Within ML-GGA-PBEsol, Bi2WO6 in Pca21 is found to have an electronic permittivity of 6.2.
Within ML-HSE, tetragonal rubidium zinc arsenide (RbZn₄As₃) in P4/mmm, tetragonal is found to have an electronic permittivity of 9.
Within ML-r²SCAN, hexagonal bismuth tin selenide (Bi₂SnSe₄) in P6̄m2, hexagonal is found to have an electronic permittivity by r2SCAN of 18.
Within ML-HSE, monoclinic strontium iridium oxide (Sr₃IrO₆) in C2/m, monoclinic is found to have an electronic permittivity of 4.6.
trigonal Cu₂CAlO₄ in P3̄m1, trigonal was studied in ML-r²SCAN, where its electronic permittivity equals 4.9.
Within ML-r2SCAN+rVV10 and HSE06, CuTi(NH3)2(OH)6 in P-1 is found to have an electronic permittivity of 2.8.
Ga3YO6 in R-3 was studied in ML-r²SCAN, where its electronic permittivity by r2SCAN equals 3.9.
Zn8Cd8OSe8S7 in Cm was studied in ML-r²SCAN, where its electronic permittivity by r2SCAN equals 6.1.